Neural-network predictions for possibly hypothetical materials (not calculations)

* Ga₂Se₃ (Cc), Pb_{Se}: ML-r²SCAN, against HSE06's band edges energy separation between the deepest defect level and the nearest band edge 0.8 eV
* AlTaO4 (Pbcn), interstitial H: ML-r²SCAN, against HSE06's band edges energy separation between the deepest defect level and the nearest band edge 0.5 eV
* GaAl2P3 (Cc), Si on P's site: ML-r²SCAN, against HSE06's band edges energy separation between the deepest defect level and the nearest band edge 0.6 eV
* HgCuInZnS₄ (P-1), Pd_{In}: ML-r²SCAN, against HSE06's band edges energy separation between the deepest defect level and the nearest band edge 0.5 eV
* ZnP₂ (P2₁/c), Ge_{P}: ML-r²SCAN, against HSE06's band edges energy separation between the deepest defect level and the nearest band edge 0.6 eV
* CdP₂ (P4₃2₁2), Ga_{Cd}: ML-r²SCAN, against HSE06's band edges energy separation between the deepest defect level and the nearest band edge 0.41 eV
* ZnMgLa₂Se₅ (C2), Ag_{Zn}: ML-r²SCAN+rVV10, against HSE06's band edges energy separation between the deepest defect level and the nearest band edge 0.5 eV
* AlZnON (P2₁/c), Fe_{Al}: ML-r²SCAN, against HSE06's band edges energy separation between the deepest defect level and the nearest band edge 1.0 eV